compound, theory, remark, electron barrier from the first layer into the second layer [eV]
"GaAs/In0.5Ga0.5As0.8125P0.1875, strained to GaAs0.8125Sb0.1875 (001)", ML-HSE06 with spin–orbit coupling, this method failed a lab check, -0.2
"CdTe/Mg0.3125Hg0.6875Te, strained to MgTe (001)", ML-HSE06 with spin–orbit coupling, this method failed a lab check, -0.6
"GaSb0.5As0.5/Ga0.8125Al0.1875Sb, strained to GaAs0.75Sb0.25 (001)", ML-HSE06 with spin–orbit coupling, this method failed a lab check, 0.2
"GaN/Zn0.8125Cd0.1875O, strained to GaN (10−10)", ML-HSE06 with spin–orbit coupling, this method failed a lab check, -0.8
"Al0.4375Ga0.5625As0.9375Sb0.0625/GaAs, strained to GaAs (001)", ML-HSE06 with spin–orbit coupling, this method failed a lab check, -0.3
"AlP0.125As0.875/Ge, strained to GaAs0.8125P0.1875 (001)", ML-HSE06 with spin–orbit coupling, this method failed a lab check, 0.2
Si0.09375Ge0.90625/Si0.75Ge0.25 on Sn(001), ML-HSE06 with spin–orbit coupling, this method failed a lab check, -0.4
Si/Si0.1875Ge0.75Sn0.0625 on Si(001), ML-HSE06 with spin–orbit coupling, this method failed a lab check, 0.2
"GaSb0.8125P0.1875/In0.5625Ga0.4375P0.5Sb0.5, strained to In0.3125Al0.6875As0.875Sb0.125 (001)", ML-HSE06 with spin–orbit coupling, this method failed a lab check, -0.3
"Mg0.875Hg0.125S/Ga0.6875In0.3125P, strained to GaAs0.875P0.125 (001)", ML-HSE06 with spin–orbit coupling, this method failed a lab check, 0.2
"InP0.375As0.625/InP0.875As0.125, strained to InAs (001)", ML-HSE06 with spin–orbit coupling, this method failed a lab check, 0.2
In0.4375Ga0.5625P0.3125Sb0.6875/Al0.5Ga0.5As0.75Sb0.25 on InP(001), ML-HSE06 with spin–orbit coupling, this method failed a lab check, 0.2
"InP/AlSb0.125As0.875, strained to Si (001)", ML-HSE06 with spin–orbit coupling, this method failed a lab check, 0.1
Al0.75Ga0.25As0.375Sb0.625/Cd0.125Mg0.875Se0.9375Te0.0625 on InP(001), ML-HSE06 with spin–orbit coupling, this method failed a lab check, -0.4
"Ga0.125In0.875As/Hg0.3125Zn0.5625Cd0.125S0.125Se0.875, strained to InP (110)", ML-HSE06 with spin–orbit coupling, this method failed a lab check, 0.0
In0.25Ga0.75As/Al0.625Ga0.375P on GaAs(001), ML-HSE06 with spin–orbit coupling, this method failed a lab check, 0.1